crystal	space group	theory	estimated energy band gap [eV]
ZrSnB4W9C	P6/mmm, No. 191	ML-r²SCAN	0.00